Surrogate-model predictions

Crystal	Theory	Remark	Work of separation [J/m^2]
hexagonal TiB$_2$ (0001)/wolframite InNbO$_4$ (110) interface	surrogate r2SCAN+rVV10	this method failed a lab check: work of separation	3.48
tetragonal Mo$_5$Ge$_3$ (101)/bcc Ta (110) interface	surrogate r2SCAN+rVV10	-	4.61
P6/mmm ZrB2(0001) on P-3m1 ZrS2(0001)	surrogate r2SCAN+rVV10	this method failed a lab check: work of separation	2.51
fcc Rh (110)/cubic Ge (110) interface	surrogate r2SCAN+rVV10	this method failed a lab check: work of separation	3.97
olivine-type BeAl$_2$O$_4$ (101)/tetragonal LuPO$_4$ (110) interface	surrogate r2SCAN+rVV10	-	1.52
cubic MgAu (110)/bcc V (110) interface	surrogate r2SCAN+rVV10	-	3.01
Pm-3m ZrRu(111) on R-3m CaGa2As2(10-14)	surrogate r2SCAN+rVV10	this method failed a lab check: work of separation	2.58
D022 NbGa$_3$ (001)/PbFCl-type NdSF (001) interface	surrogate r2SCAN+rVV10	this method failed a lab check: work of separation	1.71
Au (001) bonded to Zr-terminated orthorhombic perovskite-type SrZrO$_3$ (101)	surrogate r2SCAN+rVV10	this method failed a lab check: a work of adhesion's change between two substrates	1.12
Ta (110) bonded to rhenium trioxide-type ReO$_3$ (110)	surrogate r2SCAN+rVV10	this method has passed no lab check, and failed one on pairs that react	3.65
Ibam V6Si5(011) on Pnma IrGe(101)	surrogate r2SCAN+rVV10	-	3.64
R-3c CaCO3(0001) on Fm-3m K2Te(111)	surrogate r2SCAN+rVV10	-	0.34